Approximate values from a learned model (not first-principles results)

[ML-r²SCAN+rVV10 with HSE06 band edges] CsCl-type YAg (111) contact on orthorhombic P (010) (remark: this method failed a lab check): n-SBH = 0.29 eV
[ML-r²SCAN+rVV10 with HSE06 band edges] pyrite-type PdAs2 (100) contact on orthorhombic inverse perovskite Sr3SiO (100) (remark: this method failed a lab check): n-SBH = 0.82 eV
[ML-r²SCAN+rVV10 with HSE06 band edges] monoclinic TaAs2 (20-1) contact on β-BaCu4S3 (010) (remark: this method failed a lab check): n-SBH = 0.42 eV
[ML-r²SCAN+rVV10 with HSE06 band edges] monoclinic Nb2Se3 (10-1) contact on monoclinic Sc2Si2O7 (010) (remark: this method failed a lab check): n-SBH = 3.68 eV
[ML-r²SCAN+rVV10 with HSE06 band edges] orthorhombic V6Si5 (110) contact on sillenite-type Bi12GeO20 (100) (remark: this method failed a lab check): n-SBH = 0.76 eV
[ML-r²SCAN+rVV10 with HSE06 band edges] CsCl-type TbMg (100) contact on cubic InP (110) (remark: this method failed a lab check; 4f levels left out): n-SBH = 0.40 eV
[ML-r²SCAN+rVV10 with HSE06 band edges] face-centered cubic Pd (100) contact on monoclinic ZnSiO3 (100) (remark: this method failed a lab check): n-SBH = 2.71 eV
[ML-r²SCAN+rVV10 with HSE06 band edges] hexagonal NbN (10-10) contact on orthorhombic Ca2Sn (001) (remark: this method failed a lab check): n-SBH = 0.58 eV
[ML-r²SCAN+rVV10 with HSE06 band edges] MgCu2-type NdPt2 (110) contact on rhombohedral ZnSnF6 (01-12) (remark: this method failed a lab check; 4f levels left out): n-SBH = 0.19 eV
[ML-r²SCAN+rVV10 with HSE06 band edges] Pmmn Ag3Sn(100) on P-3m1 AgScSe2(10-14) (remark: this method failed a lab check): n-SBH = 0.66 eV
[ML-r²SCAN+rVV10 with HSE06 band edges] Pnma Co2Si(001) on P-3m1 SrMg2As2(10-11) (remark: this method failed a lab check): n-SBH = 0.79 eV
[ML-r²SCAN+rVV10 with HSE06 band edges] Fm-3m Ag(110) on Pnma BaCO3(101) (remark: this method failed a lab check): n-SBH = 2.75 eV
[ML-r²SCAN+rVV10 with HSE06 band edges] cubic LaZn (111) contact on tetragonal Ga2AsP (100) [zincblende (110)] (remark: this method failed a lab check): n-SBH = 0.97 eV
[ML-r²SCAN+rVV10 with HSE06 band edges] tetragonal TiAl3 (001) contact on cubic Si (111) (remark: this method failed a lab check): n-SBH = 0.45 eV
[ML-r²SCAN+rVV10 with HSE06 band edges] hexagonal Ti (10-10) contact on cubic SnF3 (110) (remark: this method failed a lab check): n-SBH = 1.06 eV
[ML-r²SCAN+rVV10 with HSE06 band edges] CuAu-I-type MnPt (101) contact on SiO2 (101) (I-42d) (remark: this method failed a lab check): n-SBH = 3.61 eV
[ML-r²SCAN+rVV10 with HSE06 band edges] Fm-3m Cu(100) on P21/c As2S3(010) (remark: this method failed a lab check): n-SBH = 1.31 eV
[ML-r²SCAN+rVV10 with HSE06 band edges] orthorhombic VB (010) contact on orthorhombic AlInN2 (010) [wurtzite (10-10)] (remark: this method failed a lab check): n-SBH = 0.31 eV
[ML-r²SCAN+rVV10 with HSE06 band edges] P21/m HfTe3(001) on R-3c GaF3(0001) (remark: this method failed a lab check): n-SBH = 0.79 eV
[ML-r²SCAN+rVV10 with HSE06 band edges] cubic TiC (100) contact on orthorhombic Si2N2O (110) (remark: this method failed a lab check): n-SBH = 4.40 eV
[ML-r²SCAN+rVV10 with HSE06 band edges] rutile-type IrO2 (110) contact on B1 HoN (100) (remark: this method failed a lab check; 4f levels left out): n-SBH = 0.54 eV
[ML-r²SCAN+rVV10 with HSE06 band edges] Pm-3m RuAl(110) on R-3m Bi2Te3(0001) (remark: this method failed a lab check): n-SBH = -0.60 eV
[ML-r²SCAN+rVV10 with HSE06 band edges] Pm-3m TbHg(100) on P212121 BaGeO3(001) (remark: this method failed a lab check; 4f levels left out): n-SBH = 0.13 eV
[ML-r²SCAN+rVV10 with HSE06 band edges] fcc Cu (111) contact on orthorhombic MgGeN2 (100) (remark: this method failed a lab check): n-SBH = 2.09 eV
[ML-r²SCAN+rVV10 with HSE06 band edges] P21/c Pd7Se2(100) on F-43m BP(111)B (remark: this method failed a lab check): n-SBH = 1.33 eV
[ML-r²SCAN+rVV10 with HSE06 band edges] monoclinic TaAs2 (100) contact on wurtzite-stannite Cu2CdSiSe4 (010) (remark: this method failed a lab check): n-SBH = 0.55 eV
[ML-r²SCAN+rVV10 with HSE06 band edges] trigonal Ni2In3 (0001) contact on chalcopyrite AgAlTe2 (110) (remark: this method failed a lab check): n-SBH = 1.12 eV
[ML-r²SCAN+rVV10 with HSE06 band edges] Cmcm YSi(010) on Pm-3m Sr3BiN(110) (remark: this method failed a lab check): n-SBH = 0.18 eV
[ML-r²SCAN+rVV10 with HSE06 band edges] Pm-3m YMg(110) on I4/mmm SnF4(001) (remark: this method failed a lab check): n-SBH = -0.08 eV
[ML-r²SCAN+rVV10 with HSE06 band edges] cubic ScAl3 (100) contact on tetragonal La2Pd2O5 (110) (remark: this method failed a lab check): n-SBH = 0.73 eV
[ML-r²SCAN+rVV10 with HSE06 band edges] orthorhombic SrSn (010) contact on hexagonal GaS (0001) (remark: this method failed a lab check): n-SBH = 0.13 eV
[ML-r²SCAN+rVV10 with HSE06 band edges] cubic HfN (100) contact on cubic BaO (100) (remark: this method failed a lab check): n-SBH = -0.22 eV